ML-r2SCAN+U predicts that Cu(NO3)2 (P-3) (remark: without LO-TO splitting) has a highest optical phonon frequency at Γ of 1509 cm⁻¹.

ML-DFT (r2SCAN) predicts that K3Hf2I14 (P-1) (remark: without LO-TO splitting) has a highest optical phonon frequency at Γ of 190 cm⁻¹.

ML-DFT (PBEsol) predicts that hexagonal Zn2Lu2O5 (P63/mmc, hexagonal) (remark: without LO-TO splitting) has a highest optical phonon frequency at Γ of 659 cm⁻¹.

ML-DFT (r2SCAN) predicts that Y5Sb3 (P63/mcm) (remark: without LO-TO splitting) has a highest optical phonon frequency at Γ of 206 cm⁻¹.

ML-r2SCAN+U gives monoclinic FeZnGe2O6 (P21/c, monoclinic) (remark: without LO-TO splitting) a highest optical phonon frequency at Γ of 842 cm⁻¹.

ML-DFT (r2SCAN) predicts that orthorhombic TbAsSe (Imm2, orthorhombic) (remark: without LO-TO splitting) has a highest optical phonon frequency at Γ of 211 cm⁻¹.

ML-r2SCAN+U+rVV10 gives orthorhombic TiOBr (Pmmn, orthorhombic) (remark: without LO-TO splitting) a highest optical phonon frequency at Γ of 587 cm⁻¹.

ML-DFT (r2SCAN) gives orthorhombic Ta2CaO6 (remark: without LO-TO splitting) a highest optical phonon frequency at Γ of 914 cm⁻¹.

ML-DFT (r2SCAN) predicts that Ag3PaF8 (I4/mmm) (remark: without LO-TO splitting) has a highest optical phonon frequency at Γ of 496 cm⁻¹.

ML-DFT (r2SCAN) gives SrHfMoO6 (R3) (remark: without LO-TO splitting) a highest optical phonon frequency at Γ of 827 cm⁻¹.

ML-r2SCAN+U predicts that orthorhombic Cr2V2Sc3LaO16 (F222, orthorhombic) (remark: without LO-TO splitting) has a highest optical phonon frequency at Γ of 941 cm⁻¹.

ML-r2SCAN+U gives cubic Bi2NaSbO6 (Pa-3, cubic) (remark: without LO-TO splitting) a highest optical phonon frequency at Γ of 699 cm⁻¹.

ML-DFT (r2SCAN) gives cubic Ta6Mg4O19 (I23, cubic) (remark: without LO-TO splitting) a highest optical phonon frequency at Γ of 876 cm⁻¹.

ML-r2SCAN+U gives triclinic Ga3Cr8Lu4YO24 (P1, triclinic) (remark: without LO-TO splitting) a highest optical phonon frequency at Γ of 717 cm⁻¹.

ML-DFT (r2SCAN) gives tetragonal GaYbCaO4 (P4122, tetragonal) (remark: without LO-TO splitting) a highest optical phonon frequency at Γ of 664 cm⁻¹.

ML-r2SCAN+U predicts that cubic CuZnGe2O6 (I23, cubic) (remark: without LO-TO splitting) has a highest optical phonon frequency at Γ of 823 cm⁻¹.

ML-r2SCAN+rVV10 gives RbCdAs (P4/nmm) (remark: without LO-TO splitting) a highest optical phonon frequency at Γ of 167 cm⁻¹.

ML-DFT (r2SCAN) gives tetragonal Pd4Ca9Sr3 (I-4m2, tetragonal) (remark: without LO-TO splitting) a highest optical phonon frequency at Γ of 198 cm⁻¹.

ML-DFT (r2SCAN) predicts that orthorhombic GeS2F12 (Pnnm, orthorhombic) (remark: without LO-TO splitting) has a highest optical phonon frequency at Γ of 881 cm⁻¹.

ML-r2SCAN+U predicts that Sr3LaTe2Ru2O12 (P1) (remark: without LO-TO splitting) has a highest optical phonon frequency at Γ of 710 cm⁻¹.

ML-DFT (r2SCAN) gives rhombohedral PtCs4P2 (R-3m, rhombohedral) (remark: without LO-TO splitting) a highest optical phonon frequency at Γ of 354 cm⁻¹.

ML-r2SCAN+rVV10 gives K4Ti2ZnAs4 (P-42m) (remark: without LO-TO splitting) a highest optical phonon frequency at Γ of 316 cm⁻¹.

ML-hybrid DFT (HSE06) gives CdAlSbTe (Cm) (remark: without LO-TO splitting) a highest optical phonon frequency at Γ of 325 cm⁻¹.

ML-DFT (r2SCAN) gives tetragonal Ba2AsSe (I41/amd, tetragonal) (remark: without LO-TO splitting) a highest optical phonon frequency at Γ of 182 cm⁻¹.